Ti with Cu in solid solution (600 K) was studied in ML-DFT-r2SCAN, where its ΔG_seg at grain boundaries equals -0.4 eV.
Within ML-r2SCAN+rVV10 with HSE06 band edges, a Ti3AlN(110) contact to AlWO4(20-1) (remark: this method failed a lab check) is found to have an E_c − E_F at the interface of 0.3 eV.
Within ML-r2SCAN+rVV10, a neutral missing Pd atom in trigonal Pd3Sb2S8 [#164] (Pd-rich conditions) is found to have a defect formation enthalpy ΔH_f of 2.4 eV.
Within ML-DFT-r2SCAN, Zr9Ta2Ge6P8 [P-6m2] is found to have a plasma frequency of 2.8 eV.
rhombohedral Zr4TeAs4Se [#160] was studied in ML-r2SCAN+rVV10 (remark: without LO-TO splitting), where its highest-frequency Γ mode without LO–TO splitting equals 255 cm-1.
hexagonal Zr2Ga2CoCu [#189] was studied in ML-DFT-r2SCAN, where its bulk modulus B equals 140 GPa.
Within ML-r2SCAN+U+rVV10 and HSE06, rhombohedral CH2CoO3 [#148] is found to have a static k value of 4.2.
Within ML-r2SCAN+U, CaSr4O5 [R-3m] is found to have a G of 62 GPa.
rhombohedral ScFe2Sb3 [#166] was studied in ML-DFT-r2SCAN, where its plasma frequency equals 2.5 eV.
C4H5ClN2La4 [P21/c] was studied in ML-r2SCAN+rVV10, where its m_e* equals 2.6 m₀.
monoclinic La3ZrMn40Si8 [#8] was studied in ML-DFT-r2SCAN, where its G equals 67 GPa.
Ru as a dilute alloying solute in cubic V [#229] was studied in ML-DFT-r2SCAN, where its solution enthalpy referenced to the pure solute element equals -1.3 eV.
orthorhombic Mn9V6Ga2Pd2 [#63] was studied in ML-DFT-r2SCAN, where its ΔH_f equals -0.3 eV per atom.
the SnO2(100)/TaON(100) heterojunction was studied in ML-r2SCAN+rVV10 with HSE06 band edges, where its band offset VBM(SnO2) − VBM(TaON) equals -1.2 eV.
Within ML-r2SCAN+rVV10 with HSE06 band edges, RuAl(110) on LaInO3(010) (orthorhombic perovskite structure) is found to have an E_c − E_F at the interface of 1.6 eV.
Within ML-r2SCAN+rVV10, the (001) surface of Si2Ge2Sb2AsP [Pm] is found to have an E_vac − E_F of 4.6 eV.
single-layer PtTe2 supported on NbC(100) was studied in ML-r2SCAN+rVV10, where its work per unit area to rigidly separate the interface equals 0.9 J m-2.
Within ML-DFT-r2SCAN, monoclinic Zn4Te2S5O5 [#6] is found to have a bulk modulus B of 41 GPa.
Au(111) on AlN(11−20) (wurtzite structure) was studied in ML-r2SCAN+rVV10 (remark: this method failed a lab check), where its work of separation (WoS) equals 1.5 J m-2.
Within ML-DFT-r2SCAN, hexagonal CaCo2Zn9 [#191] is found to have a predicted band gap of 0.0 eV.
Within ML-r2SCAN+rVV10, amorphous Te-Mg (28 at.% Mg, balance Te) (remark: a learned potential made the glass) is found to have an E of 27 GPa.
amorphous hafnium yttrium aluminum titanium oxide (Hf0.65Y0.17Al0.09Ti0.09O1.87) was studied in ML-DFT-r2SCAN (remark: a learned potential made the glass), where its static relative permittivity ε_r equals 19.
Within ML-DFT-HSE06, Rb9TlSi3Os2O17 [Cc] is found to have an electronic contribution to the dielectric constant of 3.0.
amorphous silicon magnesium oxide (Si0.99Mg0.01O1.99) was studied in ML-r2SCAN+rVV10 (remark: a learned potential made the glass), where its energy of formation ΔE_f equals -3.0 eV per atom.